Machine-learning estimates, not calculations

ML-predicted r²SCAN+rVV10 predicts that the Ag(111)/RuSi(110) interface (remark: this method has passed no lab check, and failed one on pairs that react) has a work of separation of 2.26 J/m². ML-predicted r²SCAN+rVV10 predicts that Pm-3m TbZn(110) on I4/mmm TiAl3(101) has a work of separation of 2.66 J/m². ML-predicted r²SCAN+rVV10 gives Yb(111) (Fm-3m)/ScB2(0001) (P6/mmm) a work of separation of 3.87 J/m². ML-predicted r²SCAN+rVV10 predicts that Pnma HfSi(001) on I41/amd Sn(101) has a work of separation of 1.87 J/m². ML-predicted r²SCAN+rVV10 predicts that CaSO4(010) (Cmcm)/ScN(100) (Fm-3m) has a work of separation of 0.74 J/m². ML-predicted r²SCAN+rVV10 gives Ti2AlN(0001) (P6_3/mmc)/Ca2V2O7(001) (P-1) (remark: this method failed a lab check: work of separation) a work of separation of 2.83 J/m². ML-predicted r²SCAN+rVV10 predicts that P42/mnm IrO2(100) on Fm-3m HoTe(100) has a work of separation of 2.96 J/m². ML-predicted r²SCAN+rVV10 predicts that RbLaO2(0001) (R-3m)/Na2Se(110) (Fm-3m) has a work of separation of 0.2 J/m².